Properties predicted by machine learning for known or invented materials (not first-principles results)

GaPd<sub>2</sub>Ca<sub>2</sub>(110) surface in Immm | ML-DFT (r2SCAN) | adsorption energy of H by r2SCAN -0.48 eV
Nb<sub>3</sub>C<sub>2</sub>(01-17) surface in P-3m1 | ML-DFT (r2SCAN) | adsorption energy of Cl by r2SCAN -2.93 eV
Sn<sub>10</sub>Rh<sub>4</sub>Y<sub>5</sub>(110) surface in P4/mbm | ML-BEEF-vdW, on RPBE's structures | adsorption energy of H by BEEF-vdW -0.39 eV
Ti2Ta3Co13Te2 in P-4m2, (112) surface | ML-BEEF-vdW, on RPBE's structures | adsorption energy of H by BEEF-vdW -0.70 eV
Co5Pd12Au2 in Pnma, (100) surface | an ML model of the study of adsorption in HSE06 (starting from r2SCAN's structures) | adsorption energy of CO by HSE06 -1.53 eV
Y<sub>8</sub>P<sub>3</sub>OS<sub>4</sub>(0001) surface in R-3m | ML-DFT (r2SCAN) | adsorption energy of F by r2SCAN -3.41 eV
ZnPt2 in Pnma, (001) surface | ML-BEEF-vdW, on RPBE's structures | adsorption energy of H by BEEF-vdW -0.33 eV
BrPdS(100) surface in P2<sub>1</sub>3 | ML-RPBE | adsorption energy of O by RPBE 1.98 eV